# Surrogate-model predictions (not calculations)

With an ML model of a dielectric-dependent hybrid+SOC, we obtain for a SrTiO$_{3}$/LaAl$_{0.5}$Sc$_{0.5}$O$_{3}$ heterostructure (substrate: AgTaO$_{3}$(001)) (remark: this method failed a lab check) a CBM of LaAl$_{0.5}$Sc$_{0.5}$O$_{3}$ relative to SrTiO$_{3}$ of 2.63 eV.

With an ML model of a dielectric-dependent hybrid+SOC, we obtain for a β-(Al$_{0.625}$Ga$_{0.375}$)$_{2}$O$_{3}$/β-Al$_{0.5}$In$_{0.5}$GaO$_{3}$ heterostructure (substrate: β-In$_{0.25}$Ga$_{1.75}$O$_{3}$($\bar{2}$01)) (remark: this method failed a lab check) a CBM of β-Al$_{0.5}$In$_{0.5}$GaO$_{3}$ relative to β-Al$_{1.25}$Ga$_{0.75}$O$_{3}$ of -0.80 eV.